Surrogate-model predictions

| crystal | symmetry | case | theory | result |
|---|---|---|---|---|
| monoclinic HfO2 | P21/c | complex of a C_i interstitial and interstitial hydrogen | ML-estimated HSE06 | binding energy associated with C_i(0) + H_i(+1) → C_i–H_i(+1) 0.82 eV |
| monoclinic ZrO2 | - | Cr_i defect adjacent to the V_Zr defect | surrogate HSE06 | association energy for v_Zr(-4) + Cr_i(+1) → v_Zr–Cr_i(-3) 2.8 eV |
| 4H-SiC | - | pair made of interstitial lithium and a vanadium-on-silicon substitution | estimated HSE06 | binding energy (positive if they attract) (Fermi level at the valence band's top) 0.08 eV |